# Output of a DFT surrogate for materials that may not exist (not calculations)

| Compound | Symmetry | Method | ε_2^inter(1.5 eV) |
|---|---|---|---|
| rhombohedral FeCu2Ca | R-3m, no. 166 | ML-r2SCAN meta-GGA | 18.1 |
| rhombohedral In12Zn2Al3Mn4Mg3 | R-3, no. 148 | ML-r2SCAN meta-GGA | 44.0 |
| cubic PdCoTiZr | F-43m, no. 216 | ML-r2SCAN meta-GGA | 19.3 |
| monoclinic Sc9ZrMg2 | P2_1/m, no. 11 | ML-r2SCAN meta-GGA | 25.1 |